Surrogate-model predictions

[ML-r²SCAN+rVV10] Fm-3m Rb2O(111) on P63mc AlN(11-20): W_sep = 0.4 J m-2
[ML-r²SCAN+rVV10] Pnma LaLuO3(001) covered by P63/mmc PdTe(10-10) (remark: this method failed a lab check: work of separation): W_sep = 0.9 J m-2
[ML-r²SCAN+rVV10] Fm-3m LiBr(110) on F-43m ScAuSn(110): W_sep = 0.6 J m-2
[ML-r²SCAN+rVV10] Fm-3m YH2(111) on Cmcm Pd3S(111): W_sep = 2.6 J m-2
[ML-r²SCAN+rVV10] Fm-3m Ag(111) covered by Fm-3m PtSn2(110): W_sep = 1.6 J m-2
[ML-r²SCAN+rVV10] Cmc21 MoP2(010) on Cmcm BaCu4S3(010) (remark: this method failed a lab check: work of separation): W_sep = 0.6 J m-2
[ML-r²SCAN+rVV10] P-3m1 SnS2(0001) covered by P2/c GdTaO4(010): W_sep = 0.2 J m-2
[ML-r²SCAN+rVV10] W(110) on an YB2(10−11) substrate (remark: this method has passed no lab check, and failed one on pairs that react): W_sep = 3.5 J m-2
[ML-r²SCAN+rVV10] Pnma PdSi(011) covered by Pa-3 CoS2(100): W_sep = 1.2 J m-2
[ML-r²SCAN+rVV10] Fm-3m K2SnCl6(110) covered by Pm-3m SmRh(110) (remark: this method failed a lab check: work of separation): W_sep = 1.6 J m-2
[ML-r²SCAN+rVV10] Fm-3m DyH2(111) covered by Pm-3m MgAu(110): W_sep = 1.5 J m-2
[ML-r²SCAN+rVV10] Fm-3m Pd(111) covered by I-4 Ni3P(110): W_sep = 3.2 J m-2